Machine-learning estimates, not calculations

formula	symmetry	case	method	result
o-HfO<sub>2</sub>	Pca2<sub>1</sub>	In-Cr pair (In<sub>Hf</sub>–Cr<sub>i</sub>)	surrogate HSE06	binding energy E<sub>b</sub> (In<sub>Hf</sub><sup>-1</sup> + Cr<sub>i</sub><sup>-3</sup> → (In<sub>Hf</sub>–Cr<sub>i</sub>)<sup>-4</sup>, energy cost of separating the pair) 0.03 eV
4H-SiC	-	Al-Fe pair (Al<sub>C</sub>–Fe<sub>C</sub>)	ML-estimated HSE06	binding energy E<sub>b</sub> (Al<sub>C</sub><sup>-1</sup> + Fe<sub>C</sub><sup>0</sup> → (Al<sub>C</sub>–Fe<sub>C</sub>)<sup>-1</sup>, energy cost of separating the pair) 0.49 eV